Estimates, from a fitted model

Columns: ML-estimated band gap [electron-volts]; ML-estimated enthalpy of formation [eV/atom]
Rb4GeS4, 3.2 -1.3
TeH3OCl3, 3.2 -0.69
Sn2HgAg2Se6Pb, 1.0 -0.33
tetragonal LaGe4In2Ir4 (space group I-42m), 0.21 -0.59
MgSi3, 0.79 0.00
La2Si3Bi2O12, 4.1 -2.9
monoclinic Nd0.2La0.8CN2Cl (space group P21/m), 4.5 -1.4
YOBr, 5.8 -3.3